Surrogate-model predictions.

When scandium oxychloride (space group Pmmn) is calculated with ML-r2SCAN+rVV10, the elastic modulus c44 is 9.8 GPa.
When I41/a BaMoO4(001) on I4/mmm Sr3Ti2O7(001) is calculated with ML-r2SCAN+rVV10, the interface dipole is 1.05 eV.
We ran ML-DFT (r2SCAN) on FeSbO4 (space group Cmcm) and found that its phonon free energy at 1000 K is -192 meV per atom.
We ran ML-r2SCAN+rVV10 with HSE06 band edges on Au (111)/CaZrO3 (010), coincidence cell 4 (remark: this method failed a lab check) and found that its p-type Schottky barrier is 2.80 eV.
We ran ML-r2SCAN+U and HSE06 on magnesium molybdenum oxide (Mg3Mo7O24) (space group Pc) and found that its ω_LO,max is 1050 cm-1.
When tungsten difluoride dioxide (space group Cmcm) is calculated with ML-r2SCAN+rVV10, the estimated lowest direct bandgap including spin-orbit interaction is 3.75 eV.
We ran ML-hybrid DFT (HSE06) on O on N's site in BaSi6N8 (space group Imm2) (remark: further charges may be stable) and found that its donor ionization energy (0/+) is 0.32 eV.
We ran ML-r2SCAN+rVV10 on Sr3Ca5Mg3In4Se17 (space group Pnma) and found that its phonon free energy at 200 K is -2.9 meV per atom.
We ran ML-DFT (r2SCAN) on YCuSiGa (space group P4/nmm) and found that its volume-normalised absorption cross-section of a small spherical particle in water over 400–700 nm is 14.5 μm²/μm³.
We ran ML-DFT (r2SCAN) on calcium magnesium tin germanide (Ca2Mg2SnGe) (space group P4_2/mmc) and found that its volume-normalised absorption cross-section of a small spherical particle in water over 700–1350 nm is 1.25 μm²/μm³.
When Ta4GaTe5 (space group C2/m) is calculated with ML-DFT (r2SCAN), the ε″ (interband, 2 eV) is 14.0.
When PtZnAg4 (space group P4/mmm) is calculated with ML-DFT (r2SCAN), the width of the hyperbolic frequency range is 0.000 eV.
We ran ML-DFT (r2SCAN) on ZnSi2O5 (space group P-62m) and found that its magnetic moment is 0.000 μ_B/atom.
When HgO11SSb3 (space group Pmc2_1) is calculated with ML-hybrid DFT (HSE06), the below-bandgap Fresnel reflectance is 0.108.
When TmCrO3 (space group Pm-3m) is calculated with ML-r2SCAN+U and HSE06, the ω_LO,max is 767 cm-1.
We ran ML-DFT (r2SCAN) on GeO5Pb3 (space group P2_1) and found that its α_e is 2.41.
We ran ML-DFT (r2SCAN) on zirconium gold aluminum boride (Zr2Au5AlB2) (space group P2_1/m) and found that its lowest plasmon excitation energy is 14.0 eV.
When copper chromium fluoride (CuCrF4) (space group P2_1/c) is calculated with ML-hybrid DFT (HSE06), the refractive index (RI) is 1.74.
When rubidium cobalt trichloride (space group Pm) (calculated at 300 K) is calculated with ML-r2SCAN+U+rVV10, the LTC along the c-axis is 0.68 W/mK.
When Ir2K2Rb4Rh4S18U3 (space group P-1) (calculated at 300 K) is calculated with ML-r2SCAN+rVV10, the constant-volume heat capacity is 1.60 MJ/(m³ K).
When NaTlHfF6 (space group P212121) is calculated with ML-hybrid DFT (HSE06), the estimated min. direct gap is 6.79 eV.
When Ge5K3La3S18Te (space group P2_1) is calculated with ML-r2SCAN+rVV10 and r2SCAN, the electron polaron effective mass is 3.70 m_0.
When niobium dioxyfluoride (space group Cc) (calculated at 300 K) is calculated with ML-DFT (r2SCAN), the median MFP of heat-carrying phonons is 4.1 nm.
We ran ML-DFT (r2SCAN) on Zr2Nb intermetallic (space group P4/nmm) and found that its average imaginary part of the interband relative permittivity (800–2500 nm) is 49.7.